Q: What does ML-r2SCAN give for Pd3K4Sb4 [Pm]?
A: The average acoustic velocity is 1.78 km s⁻¹.

Q: What does ML-HSE06 give for As substituting for Sn in Ga4SnO7 [Pmn21] (remark: further charges may be stable)?
A: The transition level ε(0/+) measured down from the CBM is 1.24 eV.